Machine-learning estimates, not calculations

[surrogate HSE06] bixbyite In2O3, interstitially diffusing He [+2]: energy barrier for diffusion (excluding formation) = 1.13 eV
[ML-predicted r2SCAN] rock-salt TiN, Re_N-V_N pair: activation energy for migration = 3.86 eV
[ML-estimated HSE06] monoclinic ZrO2, nearest-neighbor pair of a Zr atom at an interstitial site and Ti replacing a Zr atom: association energy for Ti_Zr(-1) + Zr_i(0) → Ti_Zr–Zr_i(-1) = 1.07 eV
[ML-estimated DFT-HSE06] HfO₂ (space group P2₁/c), vanadium interstitial migration, monoclinic, charge state +2: migration barrier = 2.97 eV
[ML-estimated HSE06] HfZrO4 (space group Pc), Al substituting for Zr paired with Li at a Zr site, an ordered alloy: binding energy of the complex formed via Al_Zr(-1) + Li_Zr(0) → Al_Zr–Li_Zr(-1) = 1.14 eV
[ML-HSE06] C (space group Fd-3m), Pd on C's site next to interstitial O: energy gain upon Pd_C(+1) + O_i(0) → Pd_C–O_i(+1) = 2.43 eV
[ML-HSE06] wurtzite AlN (space group P63mc), nearest-neighbour pair of a single Na atom replacing Al and one Ta atom in place of a host Al atom: binding energy (positive if they attract) (Na_Al(-2) + Ta_Al(0) → Na_Al–Ta_Al(-2)) = 0.29 eV
[estimated HSE06] rutile SnO2 (space group P42/mnm), nearest-neighbor pair of an extra, interstitial cobalt atom and niobium at a tin site (remark: shallow levels aren't counted): energy of the +3/+2 transition below the conduction band bottom = 1.19 eV
[ML-HSE06] cubic Y2O3 (space group Ia-3), nearest-neighbour configuration of substitutional I on the O site and the Sr_Y substitutional defect: E_B (neutral) = 5 eV
[estimated HSE06] 4H-SiC, F_C substitution beside an Al_Si substitution: defect-pair binding energy for Al_Si(-1) + F_C(+3) → Al_Si–F_C(+2) = 2.29 eV
[ML-predicted HSE06] crystalline InGaZnO4, with Ga and Zn ordered in rows, K_Zn-V_O complex (remark: shallow levels aren't counted): thermodynamic +2/+1 level above the valence band = 0.16 eV
[ML-HSE06] silicon, Pt_Si-Si_i complex (remark: shallow levels aren't counted): thermodynamic +1/0 level above the valence band = 0.42 eV
[ML-estimated r2SCAN] ZnO, mobile interstitial Mo [+3], wurtzite: rate-limiting migration barrier = 1.22 eV
[estimated HSE06] BN (space group F-43m), nearest-neighbor pair of a C interstitial and Si replacing a N atom (remark: shallow levels aren't counted): +2/+1 level below the conduction band minimum = 4.92 eV
[ML-HSE06] tetragonal SrTiO3 (space group I4/mcm), complex of one Lu atom in place of a host Ti atom and the Ti vacancy at nearest-neighbour separation: binding energy of the -5 complex = -0.23 eV
[ML-predicted HSE06] wurtzite GaN (space group P63mc), Hf on the Ga sublattice with substitutional Te on the N site as its nearest neighbour: charge-conserving binding energy for Hf_Ga(+1) + Te_N(+1) → Hf_Ga–Te_N(+2) = -0.57 eV
[ML-predicted HSE06] sapphire (Al2O3), In on the Al sublattice as a nearest neighbour of substitutional Be on the Al site: energy gain upon Be_Al(+1) + In_Al(0) → Be_Al–In_Al(+1) = 0.29 eV
[surrogate HSE06] hafnon (HfSiO4), C on the O sublattice with the Si monovacancy as its nearest neighbour: fixed-charge binding energy (q = -6) = -2.43 eV
[ML-predicted HSE06] β-Ga2O3, yttrium replacing a gallium atom paired with zinc replacing a gallium atom: binding energy (positive if they attract) (Y_Ga(0) + Zn_Ga(+1) → Y_Ga–Zn_Ga(+1)) = 0.1 eV
[ML-estimated HSE06] wurtzite BeO, complex of the Ga-on-Be substitution and Ba at a site normally held by Be at nearest-neighbour separation (remark: shallow levels aren't counted): transition level above valence band (+1/-1) = 7.06 eV
[estimated r2SCAN] α-quartz SiO2, B interstitial, q = +1: migration energy = 1.69 eV
[ML-estimated r2SCAN] CoSi2, Sb(Si) diffusing via V(Si), fluorite-type: hopping barrier for long-range diffusion = 2.07 eV
[ML-predicted HSE06] β-Si3N4, Al on the Si sublattice next to an extra O atom between lattice sites: binding energy (attraction positive) for Al_Si(-1) + O_i(0) → Al_Si–O_i(-1) = 0.37 eV
[ML-r2SCAN] Sc2O3, Cu interstitial [+2], bixbyite: migration energy = 1.14 eV
[ML-predicted r2SCAN] Co, Co-site Si with an adjacent Co vacancy, hcp: migration barrier = 0.8 eV
[surrogate HSE06] zinc-blende BAs, +2 state of diffusing C interstitials: long-range migration barrier = 1.25 eV
[surrogate HSE06] zinc-blende SiGe, C atom at an interstitial site beside Zr substituting for Si, an ordered alloy (remark: shallow levels aren't counted): -1/-2 ionization level above the VBM = 1.04 eV
[surrogate hybrid DFT (HSE06)] anatase TiO2 (space group I41/amd), vacancy of Ti next to interstitial vanadium (V, which isn't a vacancy) (remark: shallow levels aren't counted): trap level E_t − E_v (1+/1-) = 1.58 eV
[ML-predicted HSE06] zinc-blende InP, O_P-W_In complex: charge-neutral pair binding energy = 1.05 eV
[estimated r2SCAN] TaN, Ru_N-V_N pair, WC-type: rate-limiting migration barrier = 4.98 eV
[ML-estimated HSE06] GaSb-I, Mg atom occupying a Ga site paired with a Ga vacancy (remark: shallow levels aren't counted): transition level below conduction band (0/-1) = 0.66 eV
[ML-estimated HSE06] zinc-blende GaAs, F_As-Fe_Ga complex: fixed-charge binding energy for F_As(0) + Fe_Ga(-1) → F_As–Fe_Ga(-1) = 0.7 eV